1. MgBi2Se4 [R-3m], (0001) surface: an ML model of the study of adsorption in HSE06+D4 (starting from r2SCAN's structures) adsorption energy of sulfur from HSE06 with the D4 dispersion correction 1.36 eV
2. Ag8Ge5As3Se8 [P1], (010) surface: an ML model of the study of adsorption in HSE06 (starting from r2SCAN's structures) HSE06 adsorption energy of S 0.23 eV
3. Ti3C [Pbcn], (010) surface: ML-r2SCAN Ead of Cl using r²SCAN -3.22 eV
4. CsScHf3N5 [R3m], (11-20) surface plane: ML-r2SCAN Ead of O using r²SCAN -1.66 eV
5. Ca2ZnO3 [P-3m1], (10-12) surface plane: ML-RPBE RPBE ΔE_ads(*O) 2.48 eV
6. ZrSe2 [P42/mnm], (110) surface plane: ML-RPBE RPBE ΔE_ads(*S) 0.30 eV
7. Fe2W3O12 [P21/c], (001) surface: ML-r2SCAN CO adsorption energy using the regularized-restored SCAN (r²SCAN) functional -0.34 eV
8. NiRhAu2 [P4mm], (001) surface plane: ML-RPBE RPBE ΔE_ads(*O) 2.75 eV
9. PtSiSb2 [C2/c], (51-1) surface: ML-RPBE RPBE ΔE_ads(*H) -0.19 eV
10. Sr3Hf2O7 [I4/mmm], (001) surface plane: an ML model of the study of adsorption in HSE06 (starting from r2SCAN's structures) ΔE_ads(H2O) at the HSE06 level -0.85 eV
11. Fe3H [I-4m2], (114) surface plane: ML-BEEF-vdW, on RPBE's structures energy of adsorption Ead of nitrogen at the BEEF-vdW level -0.89 eV
12. HfCu4Sn [F-43m], (100) surface plane: ML-RPBE RPBE ΔE_ads(*O) -1.27 eV